ML-DFT-r2SCAN predicts that W4Ir7TiScZr (space group Cmmm, no. 65) has a reflectance (λ = 550 nm) of 55 %.